Estimated by a model fitted to DFT

Compound, Theory, Work of separation [J/m²]
Rh2P(110) (Fm-3m)/TiAl(110) (P4/mmm) interface, estimated r2SCAN+rVV10, 3.77